A fitted model's guesses for possibly hypothetical materials:

Calculations on the (100) surface of AgBaNdMoO6 in F-43m with ML-r²SCAN (remark: 4f levels left out) yield a VBM depth below vacuum of 4.35 eV.